Surrogate-model predictions

m-zirconium oxide, substitutional tellurium impurity at the oxygen site paired with a substitutional calcium impurity at the zirconium site by ML-predicted HSE06 → E_b (Ca_Zr²⁻ + Te_O⁰ -> (Ca_Zr–Te_O)²⁻, positive if bound) 0.53 eV
4H-carborundum (P6₃mc), hydrogen interstitial defect paired with a substitutional antimony impurity at the carbon site by surrogate HSE06 (remark: shallow levels aren't counted) → E(2+/0) - E_VBM 1.29 eV
Ga2O3 (C2/m), Cr migration by the interstitial mechanism, β-phase, charge +1 by ML-estimated r2SCAN → migration barrier 0.33 eV
zinc blende SiGe (F-43m), substitutional antimony impurity at the silicon site paired with a substitutional palladium impurity at the germanium site, alloy in an ordered configuration by ML-HSE06 → E_b (n-type limit, E_F = E_c, positive if bound) 0.98 eV
β-Si3N4 (P63/m), O on N's site next to Sr on Si's site by estimated HSE06 (remark: shallow levels aren't counted) → E(-/3-) - E_VBM 5.37 eV
elemental silicon-I, manganese interstitial defect paired with a silicon vacancy by surrogate HSE06 (remark: shallow levels aren't counted) → E(+/0) - E_VBM 0.36 eV
theta-aluminium oxide, substitutional tantalum impurity at the aluminum site paired with a substitutional phosphorus impurity at the oxygen site by ML-estimated HSE06 → E_b (P_O⁻ + Ta_Al⁰ -> (P_O–Ta_Al)⁻, positive if bound) 0.78 eV
quartz (silicon(IV) oxide) (P3₂21), substitutional niobium impurity at the silicon site paired with a substitutional bromine impurity at the oxygen site by ML-estimated HSE06 → E_b (Br_O⁻ + Nb_Si⁻ -> (Br_O–Nb_Si)²⁻, positive if bound) 0.49 eV
hexagonal boron nitride, hydrogen interstitial defect paired with a substitutional lithium impurity at the boron site by surrogate HSE06 (remark: shallow levels aren't counted) → E(0/-) - E_VBM 1.38 eV
hafnium zirconate (Pc), substitutional arsenic impurity at the zirconium site paired with a substitutional silver impurity at the hafnium site, alloy in an ordered configuration by ML-predicted HSE06 (remark: shallow levels aren't counted) → E(2+/+) - E_VBM 0.41 eV
wurtzite GaN (P63mc), In on Ga's site next to a vacancy of Ga by estimated HSE06 → E_b (p-type limit, E_F = E_v, positive if bound) 0.08 eV
indium monophosphide (F-43m), interstitial germanium diffusion, zinc-blende, net charge +4 by ML-estimated r2SCAN → migration barrier 1.93 eV
ZB gallium monoarsenide, substitutional fluorine impurity at the arsenic site paired with a substitutional fluorine impurity at the arsenic site by ML-estimated HSE06 (remark: shallow levels aren't counted) → E_CBM - E(2+/0) 0.7 eV
tin(IV) oxide (P4₂/mnm), interstitial bismuth diffusion, rutile, triply positive by estimated r2SCAN → migration barrier 1.49 eV
rhombohedral lanthanum aluminum oxide (R-3c), substitutional gallium impurity at the lanthanum site paired with a substitutional fluorine impurity at the oxygen site by surrogate HSE06 → E_b (F_O⁺ + Ga_La⁰ -> (F_O–Ga_La)⁺, positive if bound) 0.32 eV
LiTaO3 (R3c), I migration by the vacancy mechanism, rhombohedral, on O's site, paired with a vacancy of O, charge +1 by ML-predicted r2SCAN → migration barrier 3.39 eV
hexagonal La2O3 (P-3m1), F on O's site next to interstitial Be by estimated HSE06 → E_b (F_O⁻ + Beᵢ⁰ -> (F_O–Beᵢ)⁻, positive if bound) 0.41 eV
hafnium dioxide (P2₁/c), interstitial iron diffusion, monoclinic, net charge +4 by surrogate r2SCAN → migration barrier 3.02 eV
sphalerite zinc monoselenide, zinc vacancy paired with a substitutional fluorine impurity at the selenium site by ML-HSE06 → E_b (F_Se⁺ + V_Zn⁰ -> (F_Se–V_Zn)⁺, positive if bound) 0.93 eV
cubic indium sesquioxide, substitutional tin impurity at the indium site paired with a substitutional silver impurity at the indium site by ML-predicted HSE06 (remark: shallow levels aren't counted) → E(0/-) - E_VBM 1.12 eV
anatase TiO2 (I41/amd), Sc on Ti's site next to Si on O's site by estimated HSE06 (remark: shallow levels aren't counted) → E(5+/3+) - E_VBM 2.46 eV
sinoite (disilicon dinitride oxide), substitutional zinc impurity at the silicon site paired with a substitutional tungsten impurity at the silicon site by estimated HSE06 (remark: shallow levels aren't counted) → E(2-/3-) - E_VBM 6.54 eV
2H-molybdenum(IV) sulfide, substitutional tungsten impurity at the molybdenum site paired with a substitutional chlorine impurity at the sulfur site by surrogate HSE06 (remark: shallow levels aren't counted) → E(+/0) - E_VBM 0.82 eV
GeO2 (P3121), Sr migration by the interstitial mechanism, α-quartz, charge +2 by surrogate r2SCAN → migration barrier 0.38 eV
antiferrodistortive strontium titanium oxide, potassium interstitial defect paired with a substitutional iron impurity at the titanium site by estimated HSE06 → E_b (Fe_Ti⁺ + Kᵢ⁺ -> (Fe_Ti–Kᵢ)²⁺, positive if bound) 0.06 eV
wurtzite ZnO (P63mc), C on O's site next to Y on Zn's site by surrogate HSE06 → E_b (C_O⁻ + Y_Zn⁺ -> (C_O–Y_Zn)⁰, positive if bound) 0.69 eV
diamond-cubic germanium, substitutional lanthanum dopant paired with a substitutional indium dopant by ML-estimated HSE06 → E_b (neutral defects, positive if bound) 1 eV
magnesium monoxide (Fm-3m), substitutional carbon impurity at the oxygen site paired with a substitutional beryllium impurity at the magnesium site by estimated HSE06 → E_b (Be_Mg⁰ + C_O⁶⁺ -> (Be_Mg–C_O)⁶⁺, positive if bound) 2.34 eV
wurtzite aluminium nitride, chromium interstitial defect paired with a substitutional lithium impurity at the aluminum site by ML-estimated HSE06 → E_b (Li_Al²⁻ + Crᵢ⁺ -> (Li_Al–Crᵢ)⁻, positive if bound) 2.05 eV
3C-gallium monophosphide, iron interstitial defect paired with a substitutional manganese impurity at the gallium site by ML-estimated HSE06 → E_b (neutral defects, positive if bound) 1.56 eV
C (Fd-3m), P on C's site next to interstitial Cr by ML-predicted HSE06 → E_b (P_C⁺ + Crᵢ⁰ -> (P_C–Crᵢ)⁺, positive if bound) 1.01 eV
cubic Y2O3 (Ia-3), W on Y's site next to interstitial Na by ML-HSE06 → E_b (W_Y³⁺ + Naᵢ⁺ -> (W_Y–Naᵢ)⁴⁺, positive if bound) -0.46 eV